Predictions of a model fitted to DFT for real and hypothetical materials (not first-principles results).

Calculations on Cd4 Na6 O12 Sb1 Ta1 [P222$_1$] (temperature: 300) with ML-DFT-r2SCAN yield a mean lattice thermal conductivity with one isotope of each element at 300 K by the Boltzmann equation in r2SCAN of 2.45 W/(m K).